compound; symmetry; system; functional; remark; result
a-Ga–Si–Te–S (48 at.% Ga, 13 at.% Si, 32 at.% Te and 7 at.% S); -; -; ML-hybrid DFT (HSE06); a learned potential made the glass; estimated electronic gap not counting tail states 1.8 eV
Rb2PdN2; P-3m1; -; ML-DFT (r2SCAN); without LO-TO splitting; top zone-centre optical mode 1621 cm⁻¹
WS2; P63/mmc; Br on S's site; an ML model of the study of a defect (r2SCAN+rVV10, against HSE06's band edges); further charges may be stable; defect formation energy (DFE) with EF at the center of the band gap, under defect-favoring growth conditions 1.7 eV
Ti₄NbON₄; No. 194; -; ML-DFT (r2SCAN); -; compression modulus 285 GPa